Surrogate-model predictions for real and hypothetical materials (not calculations):

Compound; Symmetry; Case; Method; Result
orthorhombic ordered K2Hf0.25Zr0.75O3; Cmcm; -; ML-r²SCAN + spin-orbit coupling; CB spin splitting 0.0 meV
orthorhombic Sc2Mn2Zn4Ag3Se9; Pmmm; -; ML-DFT (r2SCAN); longitudinal wave velocity 4.12 km/s
monoclinic Bi7O5F11; C2; 300 K; ML-DFT (r2SCAN); constant-volume heat capacity 2.45 MJ/(m³ K)
NiSb2(101) [Pnnm] on top of NiAl(110) [Pm-3m]; -; -; ML-r²SCAN+rVV10; contact potential difference Φ(NiSb2) − Φ(NiAl) -0.20 eV
monoclinic Ag8BiRh7S16; Cm; -; ML-DFT (r2SCAN); width of the widest forbidden frequency range between phonon bands 16 cm-1
monoclinic scandium disilicate; C2/m; neutral Si monovacancy (V_Si), in the silicon-rich limit; ML-DFT (r2SCAN); change in total magnetization 0.00 Bohr magnetons
ZnTe/SiGe (Ge content 21.875%), strained to GaAs (110); -; -; ML-HSE06 + spin-orbit coupling; predicted band gap E_g of ZnTe 1.16 eV
Cs3Pu4TlH8Cl32; P1; -; ML-r²SCAN+rVV10 shifted to the HSE06 gap; birefringence Δn at 589 nm 0.076